Estimates for ideal, clean interfaces

formula  functional  remark  interface separation energy [J/m2]
Im-3m Ta(100)/F-43m NbFeSb(110) stack  ML-predicted r²SCAN+rVV10  this method failed a lab check: work of separation  3.42
Pm-3m Ni3Ge(111) on P63/mcm Nb5N6(0001)  ML-predicted r²SCAN+rVV10  -  2.61
P6$_{3}$/mmc Be(0001)/Fm-3m Ir(111) stack  ML-predicted r²SCAN+rVV10  -  5.22
I4/m Ti$_{5}$Te$_{4}$(110)/Cmcm ZrSi(010) stack  ML-predicted r²SCAN+rVV10  -  1.08